Surrogate-model predictions

estimated HSE06 run on monoclinic ZrO2, P at a site normally held by Zr and the Ba-on-Zr substitution on neighbouring sites finished: binding energy with the Fermi level at mid-gap = 1.45 eV
ML-HSE06 run on 4H-SiC [P63mc], Sn on C's site next to interstitial Cl finished: equilibrium binding energy at the valence band's top = -0.19 eV
ML-HSE06 run on α-Al2O3, B on Al's site next to In on Al's site finished: charge-neutral pair binding energy = 0.31 eV
ML-HSE06 run on hafnon (HfSiO4), complex of In at a Hf site and a P_Si substitution finished: binding energy (positive if they attract) (In_Hf(-1) + P_Si(+1) → In_Hf–P_Si(0)) = 0.45 eV